Machine-learning estimates, not calculations

When TbN(100) [Fm-3m] deposited on Mg3BN3(10-12) [P63/mmc] is calculated with ML-r2SCAN+rVV10, the work of separation is 1.68 J/m².